Approximate values from a learned model:

crystal; symmetry; system; method; remark; result
Pm-3m MgPd(100) on P4/nmm LaCuOSe(102); -; -; ML-r2SCAN+rVV10 with HSE06 band edges; this method failed a lab check; Schottky barrier Φ_n 1.6 eV
Ca2Ta8W9O26; P4/mmm, tetragonal; -; ML-DFT (r2SCAN); -; E_f -2.3 eV per atom
BaSrCa4Mg4Se16; P3m1, trigonal; (11-20) face; ML-RPBE; -; E_ad of S using RPBE -0.2 eV
β-Al1.5In0.5O3/β-Ga2O3 on β-Al1.5In0.5O3(−201); -; -; an ML model of a dielectric-dependent hybrid with spin–orbit coupling; this method failed a lab check; valence-band offset (β-Al1.5In0.5O3 minus β-Ga2O3) -0.1 eV
HgIn4SbS8; R3m, rhombohedral; -; ML-DFT (r2SCAN); without LO-TO splitting; highest phonon wavenumber at q = 0 (without LO–TO splitting) 315 cm^-1
KPtIO6; P312, trigonal; O(i); ML-r2SCAN with HSE06 band edges; further charges may be stable; E(0/+1) - E_VBM 1.1 eV
Ti2Nb3Al; P-3m1, trigonal; -; ML-BEEF-vdW; -; estimated energy gap 0.0 eV
TaPd3/GaP(110) stack; -; -; ML-r2SCAN with HSE06 band edges; this method failed a lab check; Schottky barrier Φ_n 1.2 eV
hexagonal MoSe2(0001)/trigonal CaMg2N2(0001) stack; -; -; ML-r2SCAN+rVV10 with HSE06 band edges; -; valence-band offset (MoSe2 minus CaMg2N2) -0.6 eV
Cd2PtAu; P4/mmm; -; ML-DFT (r2SCAN); -; ħω_p 7.5 eV
Sc6As3P2Te; C2/m, monoclinic; -; ML-DFT (r2SCAN); -; ħω_p 3.2 eV
Sc3Ti2V9GaB26Te5; P63mc; -; ML-DFT (r2SCAN); -; E_f -0.7 eV per atom